Estimates for ideal, clean interfaces

Crystal & Theory & Remark & Result \\
\hline
hexagonal Nb$_3$S$_4$(10$\bar{1}$0)/tetragonal TiAl(101) stack & ML-r2SCAN+rVV10 & - & interface separation energy 2.06 J m-2 \\
orthorhombic BaCl$_2$(100)/cubic Ca$_3$SnO(100) stack & ML-r2SCAN+rVV10 & - & interface separation energy 0.64 J m-2 \\
Fd-3m Ag2MoO4(111) on Fdd2 PdF4(110) & ML-r2SCAN+rVV10 & - & interface separation energy 1.66 J m-2 \\
body-centered tetragonal In(110)/SiO$_2$(001) (P4$_3$2$_1$2) stack & ML-r2SCAN+rVV10 & this method failed a lab check: work of separation & interface separation energy 1.66 J m-2 \\
CsCl-type PrCd(100)/orthorhombic VB(111) stack & ML-r2SCAN+rVV10 & - & interface separation energy 2.93 J m-2 \\
orthorhombic Ca$_3$VN$_3$(010)/trigonal La$_2$O$_2$S(01$\bar{1}$1) stack & ML-r2SCAN+rVV10 & - & interface separation energy 0.81 J m-2 \\
I41/amd ThSiO4(110) on Cmc21 Si2N2O(100) & ML-r2SCAN+rVV10 & - & interface separation energy 2.5 J m-2 \\
fcc Co(110)/monoclinic ZrSe$_3$(001) stack & ML-r2SCAN+rVV10 & this method failed a lab check: work of separation & interface separation energy 1.77 J m-2 \\
bcc Li(110)/tetragonal Y$_2$BiO$_2$(001) stack & ML-r2SCAN+rVV10 & - & interface separation energy 1.91 J m-2 \\
pyrite-type PdSb$_2$(110)/CsCl-type NdCd(110) stack & ML-r2SCAN+rVV10 & - & interface separation energy 2.29 J m-2 \\
rhombohedral RbLuS$_2$(0001)/β-ZrMo$_2$O$_8$(20$\bar{1}$) stack & ML-r2SCAN+rVV10 & - & interface separation energy 0.52 J m-2 \\
orthorhombic YGe(010)/L12 ThRh$_3$(100) stack & ML-r2SCAN+rVV10 & - & interface separation energy 5.39 J m-2 \\
hexagonal La(0001)/tetragonal CoSn$_2$(100) stack & ML-r2SCAN+rVV10 & - & interface separation energy 2.84 J m-2 \\
cubic SrHg(110)/hexagonal ZrB$_2$(10$\bar{1}$1) stack & ML-r2SCAN+rVV10 & - & interface separation energy 1.81 J m-2 \\
Pd(111)–Sn-terminated CaSnO$_3$(010) interface & ML-r2SCAN+rVV10 & this method failed a lab check: a work of adhesion's change between two substrates & work of interfacial separation per unit area 1.92 J m-2 \\
Pd(111)–MgTiO$_3$(0001) interface & ML-r2SCAN+rVV10 & this method failed a lab check: a work of adhesion's change between two substrates & work of interfacial separation per unit area 0.99 J m-2 \\
rhombohedral NaYS$_2$(10$\bar{1}$4)/tetragonal BaSrTi$_2$O$_6$(110) [perovskite (100)] stack & ML-r2SCAN+rVV10 & - & interface separation energy 1.77 J m-2 \\
orthorhombic V$_2$B$_3$(010)/rhombohedral CaMgC$_2$O$_6$(21$\bar{3}$4) stack & ML-r2SCAN+rVV10 & this method failed a lab check: work of separation & interface separation energy 1.24 J m-2 \\
tetragonal TiGa$_3$(101)/orthorhombic Fe$_3$Al$_2$Si$_4$(001) stack & ML-r2SCAN+rVV10 & - & interface separation energy 3.2 J m-2 \\
hexagonal YB$_2$(11$\bar{2}$0)/tetragonal BiOBr(001) stack & ML-r2SCAN+rVV10 & this method failed a lab check: work of separation & interface separation energy 0.84 J m-2 \\
orthorhombic Ni$_3$B(011)/cubic LaRh$_2$(110) stack & ML-r2SCAN+rVV10 & - & interface separation energy 4.42 J m-2 \\
hexagonal Mo$_2$GaC(0001)/fcc Pb(100) stack & ML-r2SCAN+rVV10 & - & interface separation energy 2.68 J m-2 \\
fcc Cu(100)/half-Heusler YPtSb(100) stack & ML-r2SCAN+rVV10 & this method failed a lab check: work of separation & interface separation energy 2.12 J m-2 \\
tetragonal CoGa$_3$(001)/fcc Cu(100) stack & ML-r2SCAN+rVV10 & - & interface separation energy 2.71 J m-2 \\
monoclinic TiO(20$\bar{1}$)/cubic MgAg(111) stack & ML-r2SCAN+rVV10 & - & interface separation energy 1.62 J m-2 \\
orthorhombic SiS$_2$(100)/hexagonal BaAgSb(0001) stack & ML-r2SCAN+rVV10 & - & interface separation energy 0.31 J m-2 \\
hexagonal TiB$_2$(0001)/tetragonal CdAs$_2$(100) stack & ML-r2SCAN+rVV10 & this method failed a lab check: work of separation & interface separation energy 3.4 J m-2 \\
fcc Ag(111)/tetragonal AgLaOS(001) stack & ML-r2SCAN+rVV10 & this method failed a lab check: work of separation & interface separation energy 1.41 J m-2 \\
Mg(0001)–PbF$_2$(110) interface & ML-r2SCAN+rVV10 & this method failed a lab check: a work of adhesion's change between two substrates & work of interfacial separation per unit area 0.77 J m-2 \\
trigonal CaZn$_2$As$_2$(10$\bar{1}$1)/monoclinic BiVO$_4$(11$\bar{1}$) stack & ML-r2SCAN+rVV10 & - & interface separation energy 0.7 J m-2 \\
orthorhombic Ta$_3$N$_5$(110)/perovskite GdScO$_3$(110) stack & ML-r2SCAN+rVV10 & - & interface separation energy 1.87 J m-2 \\
orthorhombic antiperovskite Sr$_3$SiO(100)/tetragonal RuIn$_3$(101) stack & ML-r2SCAN+rVV10 & - & interface separation energy 1.65 J m-2 \\